Neural-network predictions for real and hypothetical materials (not first-principles results):

According to ML-r²SCAN, non-crystalline Co33Fe43B17Ta7 (remark: a learned potential made the glass; the modulus is about 15% above a fully relaxed glass's) has an elastic modulus (E) of 175 GPa. According to ML-r²SCAN, non-crystalline Ni81Al11W8 (remark: a learned potential made the glass; the modulus is about 15% above a fully relaxed glass's) has an elastic modulus (E) of 135 GPa. At the ML-r2SCAN+rVV10 level, amorphous Ge11Sb8Se42Te39 (remark: a learned potential made the glass) shows an elastic modulus (E) of 17.2 GPa. According to ML-r²SCAN, non-crystalline Fe66Si26Cu8 (remark: a learned potential made the glass; the modulus is about 15% above a fully relaxed glass's) has an elastic modulus (E) of 156 GPa. At the ML-r2SCAN+rVV10 level, C73Si27 glass (density 2.154 g/cm³) (remark: a learned potential made the glass) shows an elastic modulus (E) of 167 GPa. At the ML-r2SCAN+rVV10 level, 77HfO2-15ZrO2-8SiO2 glass (mol%) (remark: a learned potential made the glass) shows an elastic modulus (E) of 143 GPa. According to ML-r2SCAN+rVV10, 68.4SiO2-28MgO-3.6Nb2O5 glass (mol%) (remark: a learned potential made the glass) has an elastic modulus (E) of 77 GPa. At the ML-r2SCAN+rVV10 level, Si0.39Ta0.3La0.2Zr0.11O1.568N0.321 glass (remark: a learned potential made the glass) shows an elastic modulus (E) of 94 GPa. According to ML-r2SCAN+rVV10, Si35B39H26 glass (density 1.773 g/cm³) (remark: a learned potential made the glass) has an elastic modulus (E) of 71 GPa. At the ML-r2SCAN+rVV10 level, amorphous Y70Al30 oxide (remark: a learned potential made the glass) shows an elastic modulus (E) of 116 GPa. According to ML-r2SCAN+rVV10, 50HfO2-26BaO-15SiO2-9CaO glass (mol%) (remark: a learned potential made the glass) has an elastic modulus (E) of 81 GPa. According to ML-r2SCAN+rVV10, As8Si3Te74S15 glass (remark: a learned potential made the glass) has an elastic modulus (E) of 18.3 GPa.